Formula & Symmetry & Functional & Hole mass [m_e] \\
\hline
Pt$_5$Tl$_2$S$_6$ & P2$_1$/c & ML-r²SCAN & 1.3 \\